formula, functional, remark, average coordination number
amorphous Si37Sb19Ag44, ML-r2SCAN+rVV10, a learned potential made the glass, 7